Q: What does ML-r2SCAN give for TiAl3 in contact with Si(110), with N segregation?
A: The γ_int is 0.5 J/m^2.

Task: estimate the ML-r2SCAN result for In2RhPt3Si4 (indium rhodium platinum silicide) (space group P-4m2).
Answer: predicted band gap 0.0 eV

Task: estimate the ML-r2SCAN result for amorphous SiO2/HfO2 with a mixed-oxide dipole layer (50% Li, 50% Ge) (remark: a learned potential made the glass; this method failed a lab check; the HfO2 is largely crystalline).
Answer: Vth change -0.54 V

Task: estimate the ML-r2SCAN result for Ca2Ag3Al5 intermetallic (space group Ibam).
Answer: bare plasma frequency ωpl 4.7 eV

Task: estimate the ML-r2SCAN, quasi-harmonic to first order result for Fe4Re4As3P (space group Cm).
Answer: average linear CTE at 300 K (r2SCAN) 7 ppm/°C

Q: What does ML-RPBE give for a (22-41) slab of ZrFeAs (zirconium iron arsenide) (space group P-62m)?
A: The nitrogen adsorption energy calculated with the RPBE functional is -1.5 eV.

Q: What does ML-r2SCAN+rVV10 with HSE06 band edges give for Au(111) on CeO2(110) (fluorite structure)?
A: The φBn is 1.5 eV.

Task: estimate the ML-r2SCAN+rVV10 result for orthorhombic Ag2BaSnS4(010) on a trigonal Sb2Te(0001) substrate (remark: this method failed a lab check).
Answer: work of separation 0.3 J/m^2

Task: estimate the ML-r2SCAN+rVV10 result for B11H10IN3O (space group P-1).
Answer: effective mass of electrons 6 m_e

Task: estimate the ML-r2SCAN result for a (101) slab of Ta4NiIr intermetallic (space group I422).
Answer: vacuum work function 4.2 eV

Q: What does ML-r2SCAN give for the RhV/SiO2 interface (remark: a learned potential made the glass; this method failed a lab check)?
A: The WF_eff is 4.2 eV.

Task: estimate the ML-r2SCAN+rVV10 result for the CuAu(101)/fluorite-type ThO2(110) interface (remark: this method failed a lab check).
Answer: work of separation 0.9 J/m^2

Q: What does ML-r2SCAN give for amorphous SiO2/HfO2 with an oxide layer of 75% Y and 25% Pr (remark: a learned potential made the glass; this method failed a lab check; the HfO2 is largely crystalline)?
A: The Vth change is -0.46 V.

Q: What does ML-r2SCAN give for Hf3Sr4C4 (hafnium strontium carbide) (space group Pm)?
A: The heat of formation is -0.4 eV per atom.

Q: What does ML-GW (G0W0@r2SCAN) give for K2TeO3 (potassium tellurate(IV)) (space group P-3)?
A: The predicted band gap is 6.2 eV.

Task: estimate the ML-r2SCAN result for the (40-1) surface of Cu4Ca4NiO9 (space group C2/m).
Answer: specific surface energy 1.0 J/m^2

Q: What does ML-HSE06 give for a Tb substitutional on Ge in Ge3N4 (space group P63/m, no. 176) (remark: further charges may be stable; 4f levels left out)?
A: The transition level ε(0/−1) measured from the VBM is 0.8 eV.

Task: estimate the ML-r2SCAN+rVV10 with HSE06 band edges result for the tetragonal Pa(110)/monoclinic Cu2GeSe3(010) interface (remark: this method failed a lab check).
Answer: φBn -0.1 eV

Q: What does ML-r2SCAN give for TiMo2Ge (space group Fm-3m)?
A: The shear modulus is 50 GPa.

Q: What does ML-r2SCAN give for Ti3Nb2Fe3Ru2Sb5 (space group Imm2)?
A: The heat of formation is -0.4 eV per atom.

Task: estimate the ML-r2SCAN result for Zr3Mn3NiGeS12 (space group R-3).
Answer: bare plasma frequency ωpl 0.8 eV

Task: estimate the ML-r2SCAN+rVV10 with HSE06 band edges result for the cubic Rh2P(100)/tetragonal ZnSb2O6(100) interface, lattice match 2 (remark: this method failed a lab check).
Answer: φBn -0.1 eV

Task: estimate the ML-r2SCAN result for amorphous SiO2/HfO2 with an oxide layer of 50% Te and 50% Sr (remark: a learned potential made the glass; this method failed a lab check; the HfO2 is largely crystalline).
Answer: Vth change -0.92 V

Q: What does ML-r2SCAN give for a (201) slab of YTl2O (yttrium thallium oxide) (space group P4/nmm)?
A: The vacuum work function is 3.4 eV.

Task: estimate the ML-r2SCAN result for LaMg4Sb (lanthanum magnesium antimonide) (space group Pmma).
Answer: predicted band gap 0.0 eV

Task: estimate the ML-r2SCAN result for a (101) slab of ReNi4 intermetallic (space group I4/m).
Answer: specific surface energy 3.0 J/m^2

Task: estimate the ML-r2SCAN result for Mg2Ga2Te5 (space group C2/m) (at 300 K).
Answer: phonon thermal conductivity of the isotopically pure crystal 1.6 W m-1 K-1

Q: What does ML-HSE06 give for CaAgSeI (space group P4/nmm)?
A: The high-frequency relative permittivity is 5.3.

Task: estimate the ML-r2SCAN+rVV10 with HSE06 band edges result for a Co(0001) contact to 1L Sb2Te3 (remark: this method failed a lab check).
Answer: φBn -0.4 eV

Q: What does ML-r2SCAN give for a neutral Mg vacancy in BaCaMg2 (space group P4/mmm) (Mg-rich)?
A: The formation energy is 0.6 eV.

Task: estimate the ML-r2SCAN+U on a learned potential's paths result for Ni migration by the vacancy mechanism in NiV2O6 (space group Pbam) (charge: 3, path: the easiest).
Answer: barrier height for migration 1.5 eV

Q: What does ML-r2SCAN give for Pu2Zr3AlSi2N (space group C2/c)?
A: The room-temperature resistivity is 180 μΩ cm.